Machine-learning estimates, not calculations

P63/mmc InGaO3(11-20) on a F-43m BeTe(110) substrate | ML-predicted r²SCAN+rVV10 | separation work 0.98 J/m^2
P63/mmc Zr(0001) on a F-43m InP(111)A substrate | ML-predicted r²SCAN+rVV10 (remark: this method failed a lab check: work of separation) | separation work 2.98 J/m^2
P-3m1 Ta2C(10-10) on a P63/mmc Pt2Si3(0001) substrate | ML-predicted r²SCAN+rVV10 | separation work 4.39 J/m^2
P4/mmm NbRu(111) on P-62m Pt2Ge(10-11) | ML-predicted r²SCAN+rVV10 | separation work 4.29 J/m^2
P63/m Nb3Se4(10-10) on a Fdd2 Ag2O3(010) substrate | ML-predicted r²SCAN+rVV10 (remark: this method failed a lab check: work of separation) | separation work 3.68 J/m^2
Pm-3m ErMg(110) on a P63/mmc Ti2AlN(0001) substrate | ML-predicted r²SCAN+rVV10 | separation work 3.15 J/m^2
R-3m Bi4Se3(0001) on a P21/c MoO2(100) substrate | ML-predicted r²SCAN+rVV10 | separation work 0.57 J/m^2
C2/m CuAl(001) on a Pm-3m LaCd(100) substrate | ML-predicted r²SCAN+rVV10 | separation work 2.82 J/m^2
R-3m Bi2Se3(0001) on P63/mmc Sc2O2S(0001) | ML-predicted r²SCAN+rVV10 | separation work 0.25 J/m^2
Fm-3m BaO(100) on a F-43m BeTe(100) substrate | ML-predicted r²SCAN+rVV10 | separation work 1.75 J/m^2
P4/mmm MnIr(110) on a Pm-3m PdCu3(110) substrate | ML-predicted r²SCAN+rVV10 | separation work 3.77 J/m^2
R3m GeTe(11-20) on a P4mm BaTiO3(210) substrate | ML-predicted r²SCAN+rVV10 | separation work 0.86 J/m^2
Fd-3m PrMg2(110) on a Pbcn FeAl3Si2(110) substrate | ML-predicted r²SCAN+rVV10 | separation work 2.55 J/m^2
I4/mmm In(001) on a Fm-3m Rb2SnCl6(100) substrate | ML-predicted r²SCAN+rVV10 (remark: this method failed a lab check: work of separation) | separation work 0.19 J/m^2
Im-3m Ta(110) on an I222 Ag2BaSnS4(001) substrate | ML-predicted r²SCAN+rVV10 (remark: this method failed a lab check: work of separation) | separation work 2.93 J/m^2
Pnnm CuSe2(101) on a P63/mmc Os(10-10) substrate | ML-predicted r²SCAN+rVV10 | separation work 3.06 J/m^2
P-3m1 Zr5Te6(10-11) on a P4/mmm CoPt(101) substrate | ML-predicted r²SCAN+rVV10 | separation work 1.64 J/m^2
Pm-3m BaNbO3(110) on a P4/mmm FePt(101) substrate | ML-predicted r²SCAN+rVV10 | separation work 1.32 J/m^2
Fm-3m Co2MnSi(110) on a P-3m1 MgBr2(0001) substrate | ML-predicted r²SCAN+rVV10 (remark: this method failed a lab check: work of separation) | separation work 0.28 J/m^2
P63mc MoN(10-10) on a Fm-3m PbS(110) substrate | ML-predicted r²SCAN+rVV10 (remark: this method failed a lab check: work of separation) | separation work 1.3 J/m^2
P4/mmm TiAl(110) on R-3m CuAlO2(01-12) | ML-predicted r²SCAN+rVV10 (remark: this method failed a lab check: work of separation) | separation work 1.64 J/m^2
Pnma Ni3B(010) on a Pm-3m RuAl(110) substrate | ML-predicted r²SCAN+rVV10 | separation work 4.97 J/m^2
Pm-3m HoHg(111) on a Fm-3m Xe(100) substrate | ML-predicted r²SCAN+rVV10 (remark: this method failed a lab check: work of separation) | separation work 0.47 J/m^2
P63/mcm Zr5Si3(10-10) on a F-43m ScAuSn(110) substrate | ML-predicted r²SCAN+rVV10 (remark: this method failed a lab check: work of separation) | separation work 3.1 J/m^2
P-3m1 Ti2O(10-10) on a P-6m2 WC(10-10) substrate | ML-predicted r²SCAN+rVV10 | separation work 5.97 J/m^2
Pbcn V2C(110) on C2/c Cu6Sn5(100) | ML-predicted r²SCAN+rVV10 | separation work 3.62 J/m^2
Fm-3m Ca(100) on a P-3m1 Sc2C(0001) substrate | ML-predicted r²SCAN+rVV10 | separation work 1.4 J/m^2
P63/mcm Hf5Si3(0001) on a Fm-3m Li2S(111) substrate | ML-predicted r²SCAN+rVV10 (remark: this method failed a lab check: work of separation) | separation work 1.32 J/m^2
Pa-3 PdSb2(100) on P-3m1 SnSe2(0001) | ML-predicted r²SCAN+rVV10 (remark: this method failed a lab check: work of separation) | separation work 0.36 J/m^2
Pm-3m LaPb3(111) on a Fm-3m Pt(111) substrate | ML-predicted r²SCAN+rVV10 | separation work 3.07 J/m^2
Pnnm InS(010) on a P63mc MgTe(10-10) substrate | ML-predicted r²SCAN+rVV10 | separation work 0.64 J/m^2
P6/mmm AlB2(0001) on a Pnma SrCO3(001) substrate | ML-predicted r²SCAN+rVV10 (remark: this method failed a lab check: work of separation) | separation work 0.44 J/m^2